Estimates for ideal, clean interfaces

formula, method, remark, work of separation [J/m²]
Cd (0001)/Si-terminated Mo5Si3 (110) interface, ML-r²SCAN+rVV10, "this method has passed no lab check, and failed one on pairs that react", 1.36
HfIr3 (110) on MnAs (10-10), ML-r²SCAN+rVV10, -, 3.8
AuZn (100) on TaP (103), ML-r²SCAN+rVV10, -, 2.14
Tl2PtCl6 (111) on Ba3Nb2O8 (0001), ML-r²SCAN+rVV10, -, 0.4
Cr3C2 (001) on Zr5Ge3 (10-10), ML-r²SCAN+rVV10, -, 4.2
P63/mmc AuSn(10-11) on P4/nmm InBi(001), ML-r²SCAN+rVV10, -, 0.84
C2/m TaSb2(001) on I4/mmm TiH2(101), ML-r²SCAN+rVV10, -, 2.35
I4/mcm CsN3(100) on P-3m1 Pr2O3(0001), ML-r²SCAN+rVV10, -, 0.74